# Values estimated by a neural network

With ML-r²SCAN, we obtain for GeSi2S6 [Fdd2] a shear modulus μ of 15 GPa.
Calculations on a (0001)-oriented surface of Pr3Mn2Sb3O14 [R-3m] (from the bulk band edges) with ML-r²SCAN+U (remark: 4f levels left out) yield an IP of 4.5 eV.
Calculations on a (01-11)-oriented surface of Pr2O3 [P-3m1] with an ML model of the study of adsorption in HSE06+D4 (starting from r²SCAN's structures) yield an adsorption energy ΔE_C calculated with HSE06+D4 of 4.8 eV.
Calculations on a (1 1 0)-oriented surface of BaAu4Sn12 [Im-3] with ML-r²SCAN yield a work function φ of 4.1 eV.
Calculations on a (1 0 1)-oriented surface of Sc2Ni2In [P4_2/mnm] with ML-RPBE yield a DFT-RPBE COOH adsorption energy of -1.7 eV.
Calculations on La2GaCu [P2_1/m] with ML-r²SCAN yield a shear modulus μ of 15 GPa.
Calculations on AgPdGaO4 [Imma] with ML-r²SCAN (remark: without LO-TO splitting) yield a highest phonon wavenumber at q = 0 (without LO–TO splitting) of 625 1/cm.
With ML-r²SCAN+U, we obtain for CsMn2P6O18 [P-1] a bulk modulus B of 36 GPa.
With ML-r²SCAN+U, we obtain for the (Mn_P + P_Mn) defect complex in Mn3Fe(PO4)6 [R3] (charge: 0) an energy cost of swapping two nearby atoms of 1.8 eV.
Calculations on AcErZr6C3N14 [P3m1] with ML-r²SCAN yield a static dielectric constant ε0 of 23.
With ML-r²SCAN, we obtain for Zr2Nb2Fe3IrW [Fmmm] a ΔHf of -0.2 eV/atom.
Calculations on TiNiPtZn [F-43m] with ML-r²SCAN yield a plasma frequency ωp of 2.7 eV.
With ML-r²SCAN, we obtain for a (1 1 0)-oriented surface of NaHgInTe3 [C222] an IP of 5.4 eV.
Calculations on HfO2 (001) (baddeleyite type) with a Cu3Au (111) overlayer with ML-r²SCAN+rVV10 (remark: this method failed a lab check) yield an interface separation energy of 1.0 J/m^2.
With ML-r²SCAN, we obtain for amorphous silicon aluminum oxynitride (Si0.52Al0.48O0.808N0.635) (remark: a learned potential made the glass) a static dielectric constant ε0 of 8.
Calculations on Ba2Zn3F10 [C2/m] with ML-r²SCAN yield an effective hole mass of 6 m0.
With ML-r²SCAN, we obtain for S in the Ni matrix (T = 700 K) a free energy of grain boundary segregation of -1.2 eV.
With ML-r²SCAN+rVV10, we obtain for (C2H6OS)(CH2Cl2) [P-1] an effective hole mass of 9 m0.
With ML-r²SCAN+rVV10, we obtain for amorphous Si55Zr45 oxide (remark: a learned potential made the glass) a ΔEf of -3.2 eV/atom.
Calculations on the (110) surface of MgSnO [I4/mmm] with ML-RPBE yield an adsorption energy of atomic oxygen at the GGA-RPBE level of 0.0 eV.
Calculations on amorphous Se49Cu30B21 oxide with ML-r²SCAN+rVV10 (remark: a learned potential made the glass) yield a ρ of 4.1 g/cm³.
Calculations on an interstitial H atom (H_{i}) in monoclinic Bi4Ti3O12 with ML-HSE06 (remark: further charges may be stable) yield a (0/−) defect level above the top of the valence band of 3.6 eV.
With an ML model of the study of a defect (r²SCAN, against HSE06's band edges), we obtain for Y at the O position (YO) in BaTi6O13 [P-1] (remark: further charges may be stable) a defect formation energy E_f (EF at midgap, most favorable chemical potentials) of -0.3 eV.
Calculations on the (0001) surface of AlGeP [P3m1] with ML-r²SCAN yield a meta-GGA (r2SCAN) adsorption energy for *S of -1.1 eV.
Calculations on ScTaS4 [P2/m] with ML-HSEsol (remark: without LO-TO splitting) yield a highest phonon wavenumber at q = 0 (without LO–TO splitting) of 373 1/cm.
Calculations on the RhTe2/single-layer ZrS3 junction with ML-r²SCAN+rVV10 yield an unrelaxed W_sep of 0.3 J/m^2.
With ML-r²SCAN+rVV10, we obtain for the orthorhombic CaZrO3 (100)/orthorhombic Ba2ZnBi2 (011) interface (remark: this method failed a lab check) a work of separation per unit area of 0.9 J/m^2.
Calculations on InAlP2 (110) with a Sc5Si3 overlayer with ML-r²SCAN yield an interfacial energy of -0.5 J/m^2.
Calculations on double-layer Co2PTe2 with ML-r²SCAN+rVV10 (remark: this method failed a lab check) yield a separation energy per unit area of 0.40 J/m^2.
Calculations on a neutral Se vacancy defect (VSe) in SrCa2Pd4Se4S4 [P1] (Se-rich) with ML-r²SCAN yield a formation energy of 1.7 eV.
With ML-r²SCAN with HSE06 band edges, we obtain for LaPb3 on Si(001), with segregated Ba (remark: this method failed a lab check) a barrier height ΦBn of 0.3 eV.
With ML-r²SCAN, we obtain for Sc6CoPt5 [P-3] a plasma frequency ωp of 3.9 eV.